At the ML-r2SCAN with HSE06 band edges level, the 3C-SiC(110)–NbS interface (remark: this method failed a lab check) shows an electron barrier height of 0.27 eV.

According to ML-r2SCAN+rVV10, the (111) InMoTe2Br surface in Pca21 has an ionization energy of 5.00 eV.